Output of a DFT surrogate for materials that may not exist

| Crystal | Symmetry | Theory | Result |
|---|---|---|---|
| monoclinic Al2O11Se2Te2 | C2/m | ML-r2SCANh | electronic permittivity 3.55 |
| tetragonal MgO5Sn2 | P4/mmm | ML-r2SCAN | electronic permittivity 3.52 |
| tetragonal CdMgP4Sn2 | I-4 | ML-HSE06 | electronic permittivity 8.8 |
| tetragonal HfLi7O23Ta7 | I-4 | ML-r2SCAN | electronic permittivity by r2SCAN 4.46 |
| LiSrVO4 | Cmcm | ML-HSE06 | electronic permittivity 3.26 |
| orthorhombic Al2RaS2Se2 | Cccm | ML-HSE06 | electronic permittivity 4.31 |
| triclinic Cr3O6Ti | P1 | ML-r2SCAN+U and HSE06 | electronic permittivity 5.71 |
| RbTlHg2Se4 | I222 | ML-HSE06 | electronic permittivity 6.11 |
| Rb2Tl8LuAl9Zr10O40 | P-4 | ML-HSE06 | electronic permittivity 3.83 |
| orthorhombic Na2NbSe3 | Fddd | ML-HSE06 | electronic permittivity 7.28 |
| LaYGa2O6 | P21/c | ML-r2SCAN | electronic permittivity 4.21 |
| SrCd2(AsO4)2 | R-3 | ML-HSE06, on the structure from r2SCAN+U | electronic permittivity 3.29 |